Estimates, from a fitted model

# ML-estimated elastic constant c44 [GPa]; ML-estimated formation enthalpy [eV atom⁻¹]; ML-estimated bulk modulus [GPa]
Ga0.562Al0.08Fe2.248O4 | 72 -1.8 200
VTe6Ir3 | 41.6 -0.34 79
ordered K0.5Cs0.5Cl | 5.3 -2.3 17
Au2Ir | 65 0.21 230
LaO | 54 -3.1 130
Y0.12Hf0.88O1.909 | 70 -3.9 190
Tb0.95Gd0.05 | 21.9 -0.07 41
Cd0.85La2Ni1.67Rh0.15 | 27.0 -0.36 59
Ru0.2Pd0.8 | 102 0.07 200
V0.79Cr0.21 (Im-3m) | 39.1 -0.03 170
Ba0.74Fe0.18Cd0.08Al1.25B0.75O4 | 36.5 -3.1 100
Ni3.04Co0.88Ta0.0776V0.0024 | 131 -0.06 200
Nb3SrSb3BrF31 | 10.3 -2.8 14
RhNa3O3 (R32) | 29.0 -1.5 54
VGaFe | 81 -0.25 160
Dy2Ti2Te7 | 18.9 -1.1 38